Estimated by a model fitted to DFT

Formula; Space group; Case; Method; Remark; Result
α-Al2O3; R-3c; Li on Al's site next to Mg on Al's site; ML-HSE06; shallow levels aren't counted; charge-state transition level (2+/+) referenced to the VBM 0.1 eV
alpha-quartz SiO2; P3_221, No. 154; complex of Sr replacing Si and a K interstitial (Sr_Si–K_i); estimated HSE06; shallow levels aren't counted; charge-state transition level (+/0) referenced to the VBM 1.87 eV
CaF2; Fm-3m, No. 225; complex of Cu replacing Ca and Li replacing Ca (Cu_Ca–Li_Ca); surrogate HSE06; shallow levels aren't counted; charge-state transition level (0/-) referenced to the VBM 1.99 eV
beta-Ga2O3; -; complex of P replacing O and Zn replacing Ga (P_O–Zn_Ga); estimated HSE06; shallow levels aren't counted; charge-state transition level (2+/0) referenced to the VBM 2.36 eV